Estimated by a model fitted to DFT

ML-estimated r2SCAN+rVV10 predicts that Ca (111) (Fm-3m) on a NaHoS2 (10-14) (R-3m) substrate (remark: this method failed a lab check: work of separation) has an ideal work of separation of 1.15 J/m^2. ML-estimated r2SCAN+rVV10 predicts that TbZn (100) (Pm-3m) on a Ni2Si (001) (Pnma) substrate has an ideal work of separation of 3.76 J/m^2. ML-estimated r2SCAN+rVV10 gives MgAu (111) (Pm-3m) on a Ni2In3 (01-11) (P-3m1) substrate an ideal work of separation of 1.95 J/m^2. ML-estimated r2SCAN+rVV10 predicts that Sc2Si2O7 (010) (C2/m) on an Y3TaO7 (110) (C222_1) substrate has an ideal work of separation of 1.63 J/m^2. ML-estimated r2SCAN+rVV10 gives P4/mmm FeNi(100) on C2/m CuAl(001) an ideal work of separation of 3.76 J/m^2. ML-estimated r2SCAN+rVV10 gives F-43m SiC(111)A on R-3m B6P(0001) an ideal work of separation of 4.49 J/m^2. ML-estimated r2SCAN+rVV10 predicts that Pd3S (001) (Cmcm) on a Cs (100) (Im-3m) substrate has an ideal work of separation of 1.36 J/m^2. ML-estimated r2SCAN+rVV10 predicts that MoSi2 (101) (I4/mmm) on a Tc (0001) (P6_3/mmc) substrate has an ideal work of separation of 4.39 J/m^2. ML-estimated r2SCAN+rVV10 predicts that I-42d CuAlTe2(001) on F-43m InAs(100) has an ideal work of separation of 1.78 J/m^2. ML-estimated r2SCAN+rVV10 predicts that WTe2 (001) (Pmn2_1) on a Ta5Si3 (101) (I4/mcm) substrate has an ideal work of separation of 1.51 J/m^2. ML-estimated r2SCAN+rVV10 predicts that PdCoO2 (0001) (R-3m) on a NbIr3 (110) (Pm-3m) substrate has an ideal work of separation of 4.93 J/m^2. ML-estimated r2SCAN+rVV10 gives the Mo-terminated MoB2 (0001)–Co (0001) interface (remark: this method has passed no lab check, and failed one on pairs that react) an ideal work of separation of 4.9 J/m^2. ML-estimated r2SCAN+rVV10 gives Pb2OClF (001) (Cmme) on a TiO2 (110) (P4_2/mnm) substrate an ideal work of separation of 0.77 J/m^2. ML-estimated r2SCAN+rVV10 predicts that P6/mmm TiB2(0001) on P-3m1 HfS2(0001) (remark: this method failed a lab check: work of separation) has an ideal work of separation of 2.55 J/m^2. ML-estimated r2SCAN+rVV10 gives Nb2O5 (100) (C2/c) on a MgPdF6 (01-12) (R-3) substrate an ideal work of separation of 0.63 J/m^2. ML-estimated r2SCAN+rVV10 gives R-3m Y2C(10-14) on Fm-3m NaF(100) (remark: this method failed a lab check: work of separation) an ideal work of separation of 0.52 J/m^2. ML-estimated r2SCAN+rVV10 gives NbAu2 (11-20) (P6/mmm) on an InP (100) (F-43m) substrate (remark: this method failed a lab check: work of separation) an ideal work of separation of 2.87 J/m^2. ML-estimated r2SCAN+rVV10 predicts that YbIn (110) (Pm-3m) on a Mg (10-10) (P6_3/mmc) substrate has an ideal work of separation of 1.61 J/m^2. ML-estimated r2SCAN+rVV10 predicts that Pm-3n Nb3Sn(100) on P42/n Hf3Ge(100) has an ideal work of separation of 4.17 J/m^2. ML-estimated r2SCAN+rVV10 gives P42/mnm TiO2(100) on Pbam Ca2SnO4(010) an ideal work of separation of 0.79 J/m^2. ML-estimated r2SCAN+rVV10 predicts that the Sr-terminated SrHfO3 (101)–TiAl (101) interface (remark: this method failed a lab check: a work of adhesion's change between two substrates) has an ideal work of separation of 1.1 J/m^2. ML-estimated r2SCAN+rVV10 predicts that W2B (101) (I4/mcm) on a CuAlSe2 (101) (I-42d) substrate (remark: this method failed a lab check: work of separation) has an ideal work of separation of 2.43 J/m^2. ML-estimated r2SCAN+rVV10 gives SrZn2P2 (10-11) (P-3m1) on an AgCuS (001) (Cmcm) substrate an ideal work of separation of 0.88 J/m^2. ML-estimated r2SCAN+rVV10 predicts that I41/amd YSi2(001) on Pmmn RuB2(110) has an ideal work of separation of 2.62 J/m^2. ML-estimated r2SCAN+rVV10 gives P-3m1 La2O2S(0001) on R-3m Sr2NBr(0001) an ideal work of separation of 0.26 J/m^2. ML-estimated r2SCAN+rVV10 predicts that Ni3B (010) (Pnma) on a BeO (10-10) (P6_3mc) substrate (remark: this method failed a lab check: work of separation) has an ideal work of separation of 1.95 J/m^2. ML-estimated r2SCAN+rVV10 predicts that SrO (100) (Fm-3m) on an Ag2O3 (010) (Fdd2) substrate has an ideal work of separation of 1.91 J/m^2. ML-estimated r2SCAN+rVV10 gives MgSe2 (100) (Pa-3) on an Y2Si2O7 (010) (C2/m) substrate an ideal work of separation of 0.68 J/m^2. ML-estimated r2SCAN+rVV10 gives YbIn (111) (Pm-3m) on a MgO2H2 (0001) (P-3m1) substrate (remark: this method failed a lab check: work of separation) an ideal work of separation of 0.97 J/m^2. ML-estimated r2SCAN+rVV10 predicts that P63/mmc PtSn(10-10) on Fm-3m Li2S(111) (remark: this method failed a lab check: work of separation) has an ideal work of separation of 0.49 J/m^2. ML-estimated r2SCAN+rVV10 gives Pt (111) (Fm-3m) on a MoO2 (100) (P2_1/c) substrate an ideal work of separation of 2.14 J/m^2. ML-estimated r2SCAN+rVV10 predicts that Nb (110) (Im-3m) on a Sr2ZnN2 (001) (I4/mmm) substrate (remark: this method failed a lab check: work of separation) has an ideal work of separation of 2.04 J/m^2.